Task: estimate the ML-r²SCAN result for AuSn4Ag3Cu2Al6Ba4 (Pmmm).
Answer: interband ε2 (0.5 eV) 50

Q: What does ML-HSE give for the (101) face of CaSrSi (Pnma) (from the bulk band edges)?
A: The electron affinity is 2.12 eV.

Q: What does ML-r²SCAN give for ZnRu2Zr3 (P4/mmm)?
A: The lowest plasma frequency is 2.46 eV.

Q: What does ML-r²SCAN give for TaMo7Ge8Si8 (P4mm)?
A: The absorption of a small sphere in water (400 to 700 nm) is 5.16 μm²/μm³.